Output of a DFT surrogate for possibly hypothetical materials (not first-principles results):

With ML-r2SCAN meta-GGA, we obtain for MnTi3 in I4/mmm a shear modulus of 56 GPa.
Calculations on Be9P4Pd6Rh9 in P-42m with ML-r2SCAN meta-GGA yield a plasma frequency of 3.80 eV.
With ML-r²SCAN+rVV10, we obtain for InSe(0001) [P6_3/mmc] on a cubic GaN(110) substrate (remark: this method failed a lab check) a work of separation of 0.37 J/m².
With ML-r²SCAN and r²SCAN+rVV10, we obtain for Sn2Ge2TeSeS6 in Pm a static permittivity of 11.0.
With ML-r2SCAN meta-GGA, we obtain for Ir3Bi2HgS3 in P-4m2 an estimated band gap of 0.00 eV.
With ML-r2SCAN meta-GGA, we obtain for the NiAl/ZnO(000-1) contact an interface energy of -1.85 J/m².
With ML-r2SCAN meta-GGA, we obtain for Bi4TeSeO12 in P-1 an estimated band gap of 2.90 eV.
Calculations on S and Ge on each other's sites in BaS2Ge2 in P-3m1 (charge: 0) with ML-r2SCAN meta-GGA yield an energy to exchange two nearby atoms of 2.92 eV.
With ML-r2SCAN meta-GGA, we obtain for antiperovskite Sr3PN(110) in Pm-3m an ionization energy of 1.73 eV.
With ML-r²SCAN+rVV10, we obtain for Sr2GeSe4 in P2_1/m a mean electron mass of 0.60 m_e.
With ML-r²SCAN with HSE06 band edges, we obtain for interstitial Ti (Ti_i) in Ti2Cd3O7 in Cmc2_1 (in the growth regime where the defect forms most readily) (remark: further charges may be stable) a formation energy with Fermi level in mid gap of -1.26 eV.
Calculations on As-site C (C_As) in FeAs4 in C222_1 with ML-r²SCAN with HSE06 band edges (remark: further charges may be stable) yield a transition level above valence band (0/-1) of 0.71 eV.
With ML-r2SCAN meta-GGA, we obtain for CaSiP2 in I-42d (remark: without LO-TO splitting) a top optical phonon of 500 cm-1.
Calculations on Al10BeO16 in R3m with ML-GW (G₀W₀@r²SCAN) yield an estimated band gap of 8.68 eV.
With ML-HSE06 hybrid DFT, we obtain for Sr3GeTe4 in Pmn2_1 an electronic permittivity of 6.86.
With ML-r²SCAN+rVV10, we obtain for the CuZn(110)–rutile-type ZnF2(100) interface (remark: this method failed a lab check) a work of separation of 0.55 J/m².